Ge14H14O2Mo2 (P-1, no. 2) | ML-r²SCAN+rVV10 shifted to the HSE06 gap | estimated onset above band gap: 0.227 eV
BiGa2OF7 (Imm2, no. 44) | ML-r²SCAN + spin-orbit coupling | valence spin splitting coefficient α: 0.0833 eV Å